According to ML-r²SCAN+rVV10, Al₂SrTe₂S₂ [Cccm] has a formation enthalpy with spin-orbit coupling of -1.34 eV per atom.